Estimated by a model fitted to DFT

With ML-r2SCAN+rVV10, we obtain for hexagonal Hf(0001) covered by orthorhombic IrSi(101) a work of separation of 4.6 J m-2. With ML-r2SCAN+rVV10, we obtain for tetragonal BaTiO3(110) covered by L12-ordered CuAu3(111) (remark: this method failed a lab check: work of separation) a work of separation of 0.8 J m-2. Calculations on tetragonal Ta4N5(001) covered by tetragonal NbTe4(100) with ML-r2SCAN+rVV10 yield a work of separation of 1.1 J m-2. With ML-r2SCAN+rVV10, we obtain for tetragonal CaHCl(001) covered by cubic CaSe(100) a work of separation of 0.2 J m-2. Calculations on orthorhombic Si2N2O(110) covered by full-Heusler Co2MnSn(111) with ML-r2SCAN+rVV10 (remark: this method failed a lab check: work of separation) yield a work of separation of 2.4 J m-2. With ML-r2SCAN+rVV10, we obtain for NaCl-type LiI(100) covered by face-centered cubic Pt(111) (remark: this method failed a lab check: work of separation) a work of separation of 0.9 J m-2. With ML-r2SCAN+rVV10, we obtain for trigonal Cs2PtC2(10-10) covered by orthorhombic MgGeN2(010) a work of separation of 0.5 J m-2. Calculations on orthorhombic Ca2Ge(100) covered by hexagonal AuSn(10-11) with ML-r2SCAN+rVV10 (remark: this method failed a lab check: work of separation) yield a work of separation of 1.7 J m-2.